Neural-network predictions for materials that may not exist.

ML-DFT (r2SCAN) predicts that the (100) face of BaZnF₄ (space group No. 62) has a filled surface states above valence top of 0.212 eV.
ML-DFT (r2SCAN) predicts that the (111̄) face of TaON (space group No. 14) has a filled surface states above valence top of 0.215 eV.
ML-DFT (r2SCAN) gives the (100) surface of Sr2ZnMoO6 (space group Fm-3m) a filled surface states above valence top of 0.221 eV.
ML-DFT (r2SCAN) gives the (001) face of NaRhRuO₄ (space group No. 62) a filled surface states above valence top of 0.191 eV.
ML-DFT (r2SCAN) predicts that the (01-12) surface of Ca2TiIn2NiO8 (space group P-3) has a filled surface states above valence top of 0.281 eV.
ML-DFT (r2SCAN) gives the (101̄) face of RbLiF₂ (space group No. 15) a filled surface states above valence top of 0.436 eV.
ML-DFT (r2SCAN) gives the (100) surface of SrGd2F8 (space group C2/m) a filled surface states above valence top of 0.281 eV.
ML-DFT (r2SCAN) gives the (001) surface of Zr3O3N2 (space group P-1) a filled surface states above valence top of 0.368 eV.
ML-DFT (r2SCAN) predicts that the (103) face of K₅OBrCl₂ (space group No. 71) has a filled surface states above valence top of 0.204 eV.
ML-r2SCAN+rVV10 gives the (101) face of KLaGeS₄ (space group No. 62) a filled surface states above valence top of 0.61 eV.
ML-DFT (r2SCAN) gives the (010) face of BaTeS₂O₈ (space group No. 12) a filled surface states above valence top of 0.258 eV.
ML-DFT (r2SCAN) gives the (100) face of KBF₄ (space group No. 62) a filled surface states above valence top of 0.295 eV.
ML-DFT (r2SCAN) gives the (101) face of SbLiS₂ (space group No. 62) a filled surface states above valence top of 0.189 eV.
ML-DFT (r2SCAN) gives the (010) face of In₂GaN₃ (space group No. 15) a filled surface states above valence top of 0.181 eV.
ML-r2SCAN+rVV10 predicts that the (101̄) face of KPrSiTe₄ (space group No. 4) has a filled surface states above valence top of 0.190 eV.
ML-r2SCAN+U gives the (001) face of Ba₄YZnRuMoO₁₂ (space group No. 59) a filled surface states above valence top of 0.317 eV.
ML-DFT (r2SCAN) gives the (010) face of Ra₆Mg₇H₂₆ (space group No. 12) a filled surface states above valence top of 0.134 eV.
ML-DFT (r2SCAN) gives the (001) face of BaSeO₄ (space group No. 88) a filled surface states above valence top of 0.243 eV.
ML-DFT (r2SCAN) gives the (010) surface of Ga2GeO5 (space group Cmcm) a filled surface states above valence top of 0.335 eV.
ML-DFT (r2SCAN) gives the (101̄1) face of TmTaO₂ (space group No. 194) a filled surface states above valence top of 0.174 eV.
ML-DFT (r2SCAN) predicts that the (101̄0) face of Ba₂SrO₃ (space group No. 164) has a filled surface states above valence top of 0.330 eV.
ML-DFT (r2SCAN) predicts that the (0001) face of PdSnF₆ (space group No. 148) has a filled surface states above valence top of 0.541 eV.
ML-r2SCAN+U predicts that the (111) surface of Cs2V4O9 (space group P42/m) has a filled surface states above valence top of 0.400 eV.
ML-DFT (r2SCAN) predicts that the (110) face of Ba₈RaO₁₈ (space group No. 60) has a filled surface states above valence top of 0.242 eV.